RhPt2CuNbHf (space group #14) by ML-r2SCAN meta-GGA => reflectance (650 nm) 51.9 %
PaSc2K4Br4F11 (space group #1) by ML-r2SCAN meta-GGA => r2SCAN gap without the coupling 2.89 eV